Surrogate-model predictions

## Tl(0001)/Ta-ended Ta₂N(0001) (ε-Fe2N type) interface
ML-estimated r²SCAN+rVV10 results
remark: this method has passed no lab check, and failed one on pairs that react
work of interfacial separation per unit area: 2.33 J m-2

## RhTe(101̄0) (P6₃/mmc) deposited on TaN(100) (Fm3̄m)
ML-estimated r²SCAN+rVV10 results
interface separation energy: 1.27 J m-2

## Nd(0001) (P6₃/mmc) deposited on Re(101̄0) (P6₃/mmc)
ML-estimated r²SCAN+rVV10 results
interface separation energy: 3.52 J m-2

## Ca(111)/PtSi(111) (MnP type) interface
ML-estimated r²SCAN+rVV10 results
remark: this method has passed no lab check, and failed one on pairs that react
work of interfacial separation per unit area: 2.65 J m-2

## CoSn(101̄0) (P6/mmm) deposited on NaMgF₃(010) (Pnma)
ML-estimated r²SCAN+rVV10 results
remark: this method failed a lab check: work of separation
interface separation energy: 0.76 J m-2

## P4/mbm Ta3B2(110) on I41md TaP(001)
ML-estimated r²SCAN+rVV10 results
interface separation energy: 5.55 J m-2

## R-3m Ti5Al2C3(0001) on Pnma PtSi(011)
ML-estimated r²SCAN+rVV10 results
interface separation energy: 4.05 J m-2

## ErMg(110) (Pm3̄m) deposited on MgTe(112̄0) (P6₃mc)
ML-estimated r²SCAN+rVV10 results
remark: this method failed a lab check: work of separation
interface separation energy: 1.11 J m-2

## YPt₃(111) (Pm3̄m) deposited on Ti₃Al(0001) (P6₃/mmc)
ML-estimated r²SCAN+rVV10 results
interface separation energy: 4.69 J m-2

## ScPt(110) (Pm3̄m) deposited on Nb₃Si₂(100) (P4/mbm)
ML-estimated r²SCAN+rVV10 results
interface separation energy: 3.01 J m-2

## Ir(100) (Fm3̄m) deposited on SnO₂(101) (P4₂/mnm)
ML-estimated r²SCAN+rVV10 results
remark: this method failed a lab check: work of separation
interface separation energy: 2.41 J m-2

## Zr(0001)/LiCl(110) (rock salt type) interface
ML-estimated r²SCAN+rVV10 results
remark: this method failed a lab check: a work of adhesion's change between two substrates
work of interfacial separation per unit area: 0.86 J m-2

## C(111) (Fd3̄m) deposited on BaMg₂As₂(0001) (P3̄m1)
ML-estimated r²SCAN+rVV10 results
interface separation energy: 1.9 J m-2

## NbRh₃(100) (Pm3̄m) deposited on InSb(110) (F4̄3m)
ML-estimated r²SCAN+rVV10 results
remark: this method failed a lab check: work of separation
interface separation energy: 2.74 J m-2

## TmIn₃(110) (Pm3̄m) deposited on Te₂SO₇(010) (Pmn2₁)
ML-estimated r²SCAN+rVV10 results
remark: this method failed a lab check: work of separation
interface separation energy: 1.18 J m-2

## Hf₂Te(100) (C2/m) deposited on GeS(001) (Pnma)
ML-estimated r²SCAN+rVV10 results
remark: this method failed a lab check: work of separation
interface separation energy: 1.21 J m-2

## Im-3m Na(110) on Pbcn Mo2C(101)
ML-estimated r²SCAN+rVV10 results
interface separation energy: 1.43 J m-2

## Mg(0001) (P6₃/mmc) deposited on TmAu(100) (Pm3̄m)
ML-estimated r²SCAN+rVV10 results
interface separation energy: 2.05 J m-2

## P4/mmm FePt(100) on P4/mbm Nb3Si2(100)
ML-estimated r²SCAN+rVV10 results
interface separation energy: 4.35 J m-2

## Sr₂Nb₅O₉(001) (P4/mmm) deposited on SnF₃(100) (Fm3̄m)
ML-estimated r²SCAN+rVV10 results
remark: this method failed a lab check: work of separation
interface separation energy: 2.79 J m-2

## ScSe(100) (Fm3̄m) deposited on MnIr(112) (P4/mmm)
ML-estimated r²SCAN+rVV10 results
interface separation energy: 2.51 J m-2

## SrCaGe(100) (Pnma) deposited on Ca₄Sb₂O(001) (I4/mmm)
ML-estimated r²SCAN+rVV10 results
interface separation energy: 0.84 J m-2

## Bi(0001) (R3̄m) deposited on TiAl₃(001) (I4/mmm)
ML-estimated r²SCAN+rVV10 results
interface separation energy: 1.23 J m-2

## I4/mmm WSi2(101) on Pa-3 ZnSe2(110)
ML-estimated r²SCAN+rVV10 results
remark: this method failed a lab check: work of separation
interface separation energy: 1.88 J m-2